Estimates, from a fitted model

For each compound: ML-estimated Debye temperature [K]; ML-estimated formation enthalpy per atom [eV/at.]; ML-estimated volume per atom [Å³/atom]; ML-estimated highest phonon frequency [cm⁻¹]
La₀.₇₅Zr₀.₂₅, 160 -0.06 33.2 127
HoAgP₂, 310 -0.84 18.65 326
Ho₄GeCd, 229 -0.54 26.1 185
P6/mmm Nb0.83Mo0.17B2, 843 -0.68 8.89 824
AgCuP₀.₄V₀.₆O₄, 328 -1.51 12.00 1044
Lu2InAg2, 201 -0.43 22.4 169
Na₂DyFe₂, 178 0.13 25.7 293
In₁.₂₁Ir₀.₈Te₁.₂, 199 -0.41 24.9 219
HfGa₄Mo₂, 374 -0.35 15.84 293
BaMn₂N₂, 375 -0.67 15.59 546
TiSe2P12, 322 -0.27 20.8 534
RbNiPO₄, 386 -2.23 14.45 1108
MoBr2, 131 -0.74 28.8 309
Au₀.₁₈Pd₀.₈₂Te₂, 206 -0.27 24.4 185
LaNi₂P₀.₂₅Ge₁.₇₅ (I4/mmm, no. 139), 319 -0.73 17.01 280
Re2S7Sr2, 236 -1.14 22.8 442
GdNdDyHoErNi₅, 217 -0.38 20.3 235
Mo₇Au₃ (C2/m, no. 12), 327 0.06 15.98 270
Mo₄Re₂Zr₈, 286 -0.21 19.41 273
CsAs₂Ru₂, 217 -0.47 23.8 320
CuVSe₂, 236 -0.65 18.03 297
Co₅As₄, 373 -0.27 13.51 324
ErOs₂, 270 -0.31 17.55 261
LaAl₁.₃Cr₀.₇Ge₂, 297 -0.57 20.0 356
CeCu₂As₂₀, 269 -0.16 21.9 283
Ir₀.₉Sb₀.₁₆₈Cl₀.₆₇₂Se, 197 -0.48 21.5 341
LaCdRh₄ (F-43m, no. 216), 251 -0.41 17.70 242
DyB₂Pt₂C, 343 -0.63 12.73 1245
Nb₀.₄₂Mn₂.₅₈, 425 -0.10 13.14 317
Ni0.87Co0.13, 465 -0.03 10.92 300
Re0.51Mo0.49, 377 0.01 15.05 157
Fe₂HgCu₂S₆, 256 -0.43 18.99 379